{"formula": "amorphous Si53Y28Sr19 oxynitride with 32% N", "xc": "ML-r2SCAN", "remark": "a learned potential made the glass", "formation energy per atom (ΔE_f) [eV atom⁻¹]": -2.64}
{"formula": "amorphous Ge38As33Si29", "xc": "ML-r2SCAN+D3", "remark": "a learned potential made the glass", "formation energy per atom (ΔE_f) [eV atom⁻¹]": -0.19}
{"formula": "amorphous Si71Al29 oxynitride with 18% N", "xc": "ML-r2SCAN", "remark": "a learned potential made the glass", "formation energy per atom (ΔE_f) [eV atom⁻¹]": -2.56}
{"formula": "melt-quenched amorphous As₃₁Sb₁₇Te₅₂ (at.%)", "xc": "ML-r2SCAN+D3", "remark": "a learned potential made the glass", "formation energy per atom (ΔE_f) [eV atom⁻¹]": 0.08}
{"formula": "melt-quenched amorphous Ga₁₉Si₂₉Te₅₂ (at.%)", "xc": "ML-r2SCAN+D3", "remark": "a learned potential made the glass", "formation energy per atom (ΔE_f) [eV atom⁻¹]": -0.09}
{"formula": "melt-quenched amorphous Al₂O₃–SiO₂–La₂O₃ (28.8 mol% Al₂O₃, 56.1 mol% SiO₂, 15.1 mol% La₂O₃)", "xc": "ML-r2SCAN", "remark": "a learned potential made the glass", "formation energy per atom (ΔE_f) [eV atom⁻¹]": -3.19}
{"formula": "amorphous Si60Sr24Y16 oxynitride with 23% N", "xc": "ML-r2SCAN", "remark": "a learned potential made the glass", "formation energy per atom (ΔE_f) [eV atom⁻¹]": -2.72}
{"formula": "amorphous Si83Mg14Y3 oxide", "xc": "ML-r2SCAN", "remark": "a learned potential made the glass", "formation energy per atom (ΔE_f) [eV atom⁻¹]": -2.93}
{"formula": "melt-quenched amorphous Ga₁₁Se₈₉ (at.%)", "xc": "ML-r2SCAN+D3", "remark": "a learned potential made the glass", "formation energy per atom (ΔE_f) [eV atom⁻¹]": -0.07}
{"formula": "melt-quenched amorphous Ge₁₅Si₁₆Se₆₉ (at.%)", "xc": "ML-r2SCAN+D3", "remark": "a learned potential made the glass", "formation energy per atom (ΔE_f) [eV atom⁻¹]": -0.27}
{"formula": "melt-quenched amorphous Ti₀.₆₃Si₀.₂₁Mg₀.₁₆O₀.₉₂N₀.₆₁", "xc": "ML-r2SCAN", "remark": "a learned potential made the glass", "formation energy per atom (ΔE_f) [eV atom⁻¹]": -2.13}
{"formula": "melt-quenched amorphous Ge₀.₅₁Mg₀.₂₆Al₀.₁₂Ti₀.₁₁O₁.₁₄N₀.₃₆", "xc": "ML-r2SCAN", "remark": "a learned potential made the glass", "formation energy per atom (ΔE_f) [eV atom⁻¹]": -2.10}
{"formula": "melt-quenched amorphous La₂O₃-Y₂O₃-Ga₂O₃ (molar ratio 40:37:23)", "xc": "ML-r2SCAN", "remark": "a learned potential made the glass", "formation energy per atom (ΔE_f) [eV atom⁻¹]": -3.25}
{"formula": "melt-quenched amorphous SiO₂–La₂O₃–Ta₂O₅–Al₂O₃ (54 mol% SiO₂, 21.2 mol% La₂O₃, 15.3 mol% Ta₂O₅, 9.5 mol% Al₂O₃)", "xc": "ML-r2SCAN", "remark": "a learned potential made the glass", "formation energy per atom (ΔE_f) [eV atom⁻¹]": -3.22}
{"formula": "amorphous Ge13Si7S3Se77", "xc": "ML-r2SCAN+D3", "remark": "a learned potential made the glass", "formation energy per atom (ΔE_f) [eV atom⁻¹]": -0.13}
{"formula": "melt-quenched amorphous Ge₂₅Se₂₈S₄₇ (at.%)", "xc": "ML-r2SCAN+D3", "remark": "a learned potential made the glass", "formation energy per atom (ΔE_f) [eV atom⁻¹]": -0.17}
{"formula": "melt-quenched amorphous Ga₇Sb₄Se₂₈S₆₁ (at.%)", "xc": "ML-r2SCAN+D3", "remark": "a learned potential made the glass", "formation energy per atom (ΔE_f) [eV atom⁻¹]": -0.03}
{"formula": "amorphous La58As37Ti5 oxynitride with 10% N", "xc": "ML-r2SCAN", "remark": "a learned potential made the glass", "formation energy per atom (ΔE_f) [eV atom⁻¹]": -2.88}
{"formula": "melt-quenched amorphous Si₀.₇₅Ta₀.₂₅O₁.₈₂N₀.₂", "xc": "ML-r2SCAN", "remark": "a learned potential made the glass", "formation energy per atom (ΔE_f) [eV atom⁻¹]": -2.68}
{"formula": "amorphous Si37Ge12S51", "xc": "ML-r2SCAN+D3", "remark": "a learned potential made the glass", "formation energy per atom (ΔE_f) [eV atom⁻¹]": -0.37}
{"formula": "melt-quenched amorphous SiO₂–MgO–Al₂O₃–La₂O₃ (50.8 mol% SiO₂, 36.2 mol% MgO, 8.5 mol% Al₂O₃, 4.5 mol% La₂O₃)", "xc": "ML-r2SCAN", "remark": "a learned potential made the glass", "formation energy per atom (ΔE_f) [eV atom⁻¹]": -3.04}
{"formula": "melt-quenched amorphous Ge₁₅As₁₁Se₃₈S₃₆ (at.%)", "xc": "ML-r2SCAN+D3", "remark": "a learned potential made the glass", "formation energy per atom (ΔE_f) [eV atom⁻¹]": -0.10}
{"formula": "melt-quenched amorphous Al₂O₃–MgO–TiO₂ (48.1 mol% Al₂O₃, 43 mol% MgO, 8.9 mol% TiO₂)", "xc": "ML-r2SCAN", "remark": "a learned potential made the glass", "formation energy per atom (ΔE_f) [eV atom⁻¹]": -3.06}
{"formula": "melt-quenched amorphous SiO₂–Ta₂O₅–Al₂O₃ (58.2 mol% SiO₂, 24.1 mol% Ta₂O₅, 17.7 mol% Al₂O₃)", "xc": "ML-r2SCAN", "remark": "a learned potential made the glass", "formation energy per atom (ΔE_f) [eV atom⁻¹]": -2.96}
{"formula": "melt-quenched amorphous Si₀.₅₇Mg₀.₂₉Ti₀.₁₄O₁.₁N₀.₄₁", "xc": "ML-r2SCAN", "remark": "a learned potential made the glass", "formation energy per atom (ΔE_f) [eV atom⁻¹]": -2.41}
{"formula": "amorphous As28Ge7Se65", "xc": "ML-r2SCAN+D3", "remark": "a learned potential made the glass", "formation energy per atom (ΔE_f) [eV atom⁻¹]": -0.06}
{"formula": "amorphous Si45Ta40Al15 oxynitride with 17% N", "xc": "ML-r2SCAN", "remark": "a learned potential made the glass", "formation energy per atom (ΔE_f) [eV atom⁻¹]": -2.57}
{"formula": "amorphous Si67Al29La4 oxynitride with 22% N", "xc": "ML-r2SCAN", "remark": "a learned potential made the glass", "formation energy per atom (ΔE_f) [eV atom⁻¹]": -2.53}
{"formula": "amorphous Ga67Ta33 oxynitride with 28% N", "xc": "ML-r2SCAN", "remark": "a learned potential made the glass", "formation energy per atom (ΔE_f) [eV atom⁻¹]": -2.01}
{"formula": "melt-quenched amorphous Si₀.₅₉Ta₀.₄₁O₁.₇₇N₀.₂₉", "xc": "ML-r2SCAN", "remark": "a learned potential made the glass", "formation energy per atom (ΔE_f) [eV atom⁻¹]": -2.60}
{"formula": "melt-quenched amorphous As₂₇Sb₁₈Se₅₅ (at.%)", "xc": "ML-r2SCAN+D3", "remark": "a learned potential made the glass", "formation energy per atom (ΔE_f) [eV atom⁻¹]": -0.07}
{"formula": "melt-quenched amorphous Ge₄₀As₉Se₅₁ (at.%)", "xc": "ML-r2SCAN+D3", "remark": "a learned potential made the glass", "formation energy per atom (ΔE_f) [eV atom⁻¹]": -0.12}